Surrogate-model predictions

| crystal | symmetry | case | theory | remark | ε(+5/+3) above the valence band maximum [eV] |
|---|---|---|---|---|---|
| monoclinic ZrO2 | P21/c | extra Cl atom between lattice sites directly beside C substituting for O | ML-HSE06 | shallow levels aren't counted | 2.43 |